Q: What does ML-HSE06 + spin-orbit coupling give for the interface of In0.125Ga0.875As0.9375P0.0625 with InGaP (In content 75%), strained to InP (001) (remark: this method failed a lab check)?
A: The conduction band offset of the second layer with respect to the first layer is 0.22 eV.

Q: What does ML-r2SCAN+rVV10 give for melt-quenched amorphous Ge37Sb23Se40 (remark: a learned potential made the glass)?
A: The energy of formation from the elements is -0.05 eV atom⁻¹.

Task: estimate the ML-r2SCAN meta-GGA result for CSeTa2 (No. 166).
Answer: estimated energy band gap 0.00 eV

Q: What does ML-r2SCAN meta-GGA give for Bi4Ge3O12 (Cmce)?
A: The average linear thermal expansion coefficient at 300 K is 6.4 ×10⁻⁶ K⁻¹.

Task: estimate the ML-HSE06 hybrid DFT result for Si26Tl3 (No. 164).
Answer: estimated energy band gap 0.00 eV

Q: What does ML-r2SCAN meta-GGA give for a neutral Cu vacancy in BaCu2S2 (Pnma) (Cu-rich)?
A: The formation energy is -0.05 eV.

Q: What does ML-r2SCAN meta-GGA give for Zr12GaSi5Sn2Rh2 (Pm)?
A: The ΔE_f is -0.84 eV atom⁻¹.

Q: What does ML-DFT (PBEsol) give for Hf6O11Ti8 (No. 2)?
A: The shear modulus is 113 GPa.